Zn11PdCa [No. 12] by ML-PBEsol => shear modulus 39.8 GPa
EuSeO4 [No. 88] by ML-PBEsol+U (remark: without LO-TO splitting) => highest zone-center phonon frequency 827 cm-1
YAsO3 [No. 148] by ML-r2SCAN and r2SCAN+rVV10 => static dielectric constant 8.2
PaBiO4 [No. 141], (001)-oriented surface by ML-r2SCAN+rVV10 => surface energy 0.88 J/m2
CoCs3Br5 [No. 140] by ML-r2SCAN+U+rVV10 and HSE06 => static dielectric constant 5.81
CuSEuCl [P21/c], (001) surface by ML-r2SCAN+rVV10 => ionization energy 3.19 eV
Fe3F11 [No. 14] by an ML model of an optimally tuned hybrid => estimated band gap 3.51 eV
Cd4Al2S5 [I41/amd], (001) surface by ML-r2SCAN+rVV10 => work function 4.18 eV
Sn3HfSb2(PO4)6 [R3] by ML-HSE06 => estimated band gap 4.84 eV
Pr3NbO7 [Cmcm], (010) surface, from the bulk band edges by ML-HSE06 (remark: 4f levels left out) => ionization energy 6.06 eV
FeAl7W12O48 [P1] by ML-HSE06 => estimated band gap 4.42 eV
AuMgK3Cs2Br12 [No. 140] by ML-r2SCAN+rVV10 => mean electron effective mass 1.34 m_e
HoHSe [P-6m2], (11-20) surface, from the bulk band edges by ML-HSE06 (remark: 4f levels left out) => ionization energy 4.80 eV
glassy Ta0.55Si0.2Sc0.13Al0.12O2.15 by ML-r²SCAN (remark: a learned potential made the glass) => formation energy -3.04 eV/atom
InAu4Ag2 [No. 10] by ML-r²SCAN => bulk modulus 115 GPa
Ca3Au/4H-SiC(0001) Schottky contact by ML-r2SCAN with HSE06 band edges (remark: this method failed a lab check) => electron barrier 1.17 eV
Tl2K6Sb3 [No. 15] by ML-r²SCAN => estimated band gap 0.00 eV
In2Y3KTe3 [No. 156] by ML-r2SCAN+rVV10 => bulk modulus 40.9 GPa
crystalline NiPt gate on HfO2 by ML-r²SCAN (remark: a learned potential made the glass; this method failed a lab check) => effective work function 5.05 eV
erbium iron borate [No. 31], at 300 K by ML-r2SCAN+U => isotopically pure lattice thermal conductivity 4.4 W/(m K)
VNi2Ga/AlN(0001) Schottky contact by ML-r²SCAN => interface energy 2.19 J/m²
Pt5Mn2P [No. 55] by ML-r²SCAN => formation energy -0.58 eV/atom
SnBa2Se2S2 [No. 216], (421)-oriented surface, from the bulk band edges by ML-r2SCAN+rVV10 => ionization energy 4.73 eV
crystalline AlV gate on HfO2 by ML-r²SCAN (remark: a learned potential made the glass; this method failed a lab check) => effective work function 3.71 eV
Be2Al6O11 [P-1], neutral O vacancy, O-rich by ML-HSE06 => formation energy 7.07 eV
Al2Te2S [No. 76] by ML-HSE06 => estimated band gap 2.91 eV
V2MnF12 [No. 2], (001)-oriented surface, from the bulk band edges by ML-r2SCAN+U+rVV10 => ionization energy 8.69 eV
In5Al5As4N6 [No. 3] by ML-r²SCAN (remark: without LO-TO splitting) => highest zone-center phonon frequency 712 cm-1
amorphous Se44Sc31Y25 oxynitride with 24% N by ML-HSE06 (remark: a learned potential made the glass) => estimated gap with tail states 3.69 eV
C16H12N2S4 [P-1] by ML-r2SCAN+rVV10 => hole mass 4.7 m_e
Ge/In0.3125Ga0.6875P0.9375Sb0.0625 on GaAs(001) by ML-HSE06 with spin–orbit coupling (remark: this method failed a lab check) => hole barrier from the first layer into the second 0.78 eV
In2O5P [No. 2], substitutional Cl on the O site (Cl(O)), in the growth that favours it most by ML-r2SCAN with HSE06 band edges (remark: further charges may be stable) => formation energy with Fermi level in mid gap 1.06 eV